# A fitted model's guesses for known or invented materials (not calculations)

We ran ML-HSE06 on a substitutional Fe impurity at the Au site in AuKGeS3 in #14 (remark: further charges may be stable) and found that its E(0/−) - E_VBM is 2.55 eV.